Task: estimate the ML-HSE06 + SOC result for the In<sub>0.1875</sub>Al<sub>0.8125</sub>P/AlP<sub>0.75</sub>Sb<sub>0.25</sub> heterojunction, (001) orientation, at the in-plane lattice constant of AlAs<sub>0.8125</sub>P<sub>0.1875</sub>.
Answer: estimated E<sub>g</sub>(second layer) 1.50 eV

Q: What does ML-HSE06 + SOC give for In0.875Ga0.125As/In0.5Al0.5As0.5Sb0.5 on GaAs(001)?
A: The estimated E<sub>g</sub>(second layer) is 0.84 eV.

Q: What does ML-HSE06 + SOC give for the In<sub>0.1875</sub>Ga<sub>0.8125</sub>As/Si<sub>0.59375</sub>Ge<sub>0.40625</sub> heterojunction, (001) orientation, at the in-plane lattice constant of Si<sub>0.46875</sub>Ge<sub>0.53125</sub>?
A: The estimated E<sub>g</sub>(second layer) is 0.96 eV.

Task: estimate the ML-HSE06 + SOC result for In0.4375Al0.5625As/In0.5Al0.4375Ga0.0625P on InAs0.125P0.875(001).
Answer: estimated E<sub>g</sub>(second layer) 1.72 eV

Q: What does ML-HSE06 + SOC give for In0.625Ga0.375As0.5625Sb0.4375/MgS0.1875Se0.8125 on InAs(110)?
A: The estimated E<sub>g</sub>(second layer) is 3.09 eV.

Task: estimate the ML-HSE06 + SOC result for In0.375Ga0.625As/Al0.1875Ga0.8125As on GaAs(110).
Answer: estimated E<sub>g</sub>(second layer) 1.54 eV

Task: estimate the ML-HSE06 + SOC result for the In<sub>0.25</sub>Al<sub>0.3125</sub>Ga<sub>0.4375</sub>As<sub>0.6875</sub>Sb<sub>0.3125</sub>/AlAs<sub>0.3125</sub>Sb<sub>0.6875</sub> heterojunction, (001) orientation, at the in-plane lattice constant of GaSb.
Answer: estimated E<sub>g</sub>(second layer) 1.35 eV

Q: What does ML-HSE06 + SOC give for In0.8125Ga0.1875As0.5625P0.4375/In0.5Ga0.5Sb on GaSb(001)?
A: The estimated E<sub>g</sub>(second layer) is 0.314 eV.